## Pt(111) (Fm$\bar{3}$m)/Ta$_{3}$N$_{5}$(110) (Cmcm) interface
ML-r²SCAN+rVV10 with HSE06 band edges results
remark: this method failed a lab check
p-type Schottky barrier height: 1.46 eV

## RaSc3Ga3OsRu (P4/mmm)
ML-r2SCAN meta-GGA results
cohesive energy E$_{c}$: 4.60 eV atom⁻¹